Estimated by a model fitted to DFT

ML-predicted r2SCAN+rVV10 run on rutile iridium oxide (100)/cubic hafnium oxide (110) (remark: this method failed a lab check: work of separation) finished: work of separation = 2.2 J m⁻²